CoNiPd2As2 in Ibam by ML-r2SCAN → rms Fermi velocity 4.06 ×10⁵ m/s
Ti4GePN2 in P-6m2 by ML-r2SCAN → rms Fermi velocity 4.36 ×10⁵ m/s
Ca8Mg8CuPdRh4 in I4/mmm by ML-r2SCAN → rms Fermi velocity 4.87 ×10⁵ m/s
Ca₁₂ZnCd₅ in P2/m, #10 by ML-r2SCAN → rms Fermi velocity 3.01 ×10⁵ m/s
La₁₃Zr₂Cu₄Ni₄B₆ in Pm, #6 by ML-r2SCAN → rms Fermi velocity 1.82 ×10⁵ m/s
VWPd6 in P-6m2 by ML-r2SCAN → rms Fermi velocity 3.01 ×10⁵ m/s
SnZn₆ in R3̄m, #166 by ML-r2SCAN → rms Fermi velocity 11.6 ×10⁵ m/s
Ti₂Te₉PtRh₄ in P1, #1 by ML-r2SCAN → rms Fermi velocity 2.40 ×10⁵ m/s
CaRhSn₃ in I4mm, #107 by ML-r2SCAN → rms Fermi velocity 6.46 ×10⁵ m/s
V₅Nb₂W in Pbam, #55 by ML-r2SCAN → rms Fermi velocity 3.07 ×10⁵ m/s
Fe₆Au₂N in P4/mmm, #123 by ML-r2SCAN → rms Fermi velocity 3.45 ×10⁵ m/s
Y4RhS3 in Cmmm by ML-r2SCAN → rms Fermi velocity 3.58 ×10⁵ m/s
V3Ag2Sn5As3S7 in P-62m by ML-r2SCAN → rms Fermi velocity 3.66 ×10⁵ m/s
La₆Sn₂SeSO₂ in C2/m, #12 by ML-r2SCAN+rVV10 → rms Fermi velocity 3.80 ×10⁵ m/s
Sr2MgGa3Ge4 in P3 by ML-r2SCAN → rms Fermi velocity 7.41 ×10⁵ m/s
Y₅Th₅Mn₂Ni₂ in C2/c, #15 by ML-r2SCAN → rms Fermi velocity 1.63 ×10⁵ m/s